Neural-network predictions (not calculations).

[ML-r²SCAN+rVV10] tetragonal RuO₂ (110)/cubic SrS (100) stack (remark: this method failed a lab check): work of separation (WoS) = 0.84 J/m^2